Properties predicted by machine learning for known or invented materials.

ML-r²SCAN predicts that Ru6FeP4 (P-6m2) has a bare plasma frequency ω_pl of 2.7 eV. ML-r²SCAN gives CuMgAg5 (P4/mmm) a bare plasma frequency ω_pl of 8.0 eV. ML-r²SCAN gives Pd2Ga4Zn3Zr9 (Pm) a bare plasma frequency ω_pl of 2.2 eV. ML-r²SCAN gives SnGa3Nb2Ti2 (P4/mmm) a bare plasma frequency ω_pl of 4.1 eV. ML-r²SCAN predicts that Ti8Ga4CN3 (P-3m1) has a bare plasma frequency ω_pl of 3.1 eV. ML-r²SCAN predicts that In3TaTi6 (P21/m) has a bare plasma frequency ω_pl of 1.4 eV. ML-r²SCAN gives Cu2HfSc (Fm-3m) a bare plasma frequency ω_pl of 4.8 eV. ML-r²SCAN gives Ga8VMn3Se9 (R-3m) a bare plasma frequency ω_pl of 1.2 eV. ML-r²SCAN gives TaZn (P4/nmm) a bare plasma frequency ω_pl of 5.6 eV. ML-r²SCAN gives InMg2Sc (P4/mmm) a bare plasma frequency ω_pl of 4.7 eV. an ML model of the bands' velocities (r²SCAN, with PBEsol's spin-orbit correction) gives Mg4AuIr (P4/mmm) an unscreened plasma frequency ω_p from the r²SCAN functional of 5.1 eV. ML-r²SCAN gives InPd3Mg4 (P4/mmm) a bare plasma frequency ω_pl of 6.7 eV. ML-r²SCAN predicts that Ca2MgPd3 (Cmm2) has a bare plasma frequency ω_pl of 4.4 eV. ML-r²SCAN gives Cr2Si (P63/mmc) a bare plasma frequency ω_pl of 2.4 eV. ML-r²SCAN gives CaPu4Ir3 (P4/mbm) a bare plasma frequency ω_pl of 1.6 eV. ML-r²SCAN gives PbMoTi2 (Fm-3m) a bare plasma frequency ω_pl of 3.5 eV. ML-r²SCAN gives Al2Cu2PtIrZr2 (P-4m2) a bare plasma frequency ω_pl of 3.5 eV. ML-r²SCAN predicts that AlNi4GePb2 (Im-3m) has a bare plasma frequency ω_pl of 5.0 eV. ML-r²SCAN gives Be4Ti3C5 (R-3m) a bare plasma frequency ω_pl of 3.6 eV. ML-r²SCAN predicts that IrSc2Se (R-3m) has a bare plasma frequency ω_pl of 4.1 eV. ML-r²SCAN gives Ba3YMg6Cd16N2 (I4/mmm) a bare plasma frequency ω_pl of 3.2 eV. ML-r²SCAN gives Ag2Ba3Si9 (Immm) a bare plasma frequency ω_pl of 3.1 eV. ML-r²SCAN+rVV10 gives Rh2PtS4 (C2/m) a bare plasma frequency ω_pl of 2.7 eV. ML-r²SCAN gives Ni2Pd3Mg (P21/m) a bare plasma frequency ω_pl of 4.4 eV.